| formula | symmetry | theory | shear modulus μ [GPa] |
|---|---|---|---|
| Ba$_3$Tb$_2$SiO$_9$ | I$\bar{4}$2d | ML-r2SCAN | 50 |
| Cs$_7$RbO$_4$ (cesium rubidium oxide) | Fm$\bar{3}$m | ML-r2SCAN+rVV10 | 7 |
| Y$_8$Sc$_5$C$_5$ (yttrium scandium carbide) | P$\bar{3}$ | ML-r2SCAN | 38 |
| CuIn$_2$Se$_4$ (copper indium selenide) | P$\bar{1}$ | ML-r2SCAN+rVV10 | 15 |
| AuTa2Se6 | C2/m | ML-r2SCAN+rVV10 | 21 |
| SrTm$_3$ZrZn$_3$CoGe$_2$ | I$\bar{4}$m2 | ML-r2SCAN | 43 |
| V$_{14}$PdBr$_{16}$ (vanadium palladium bromide) | P$\bar{6}$ | ML-r2SCAN+rVV10 | 13 |
| Zr-In-Ga compound Zr$_2$InGa | P4/mmm | ML-r2SCAN | 55 |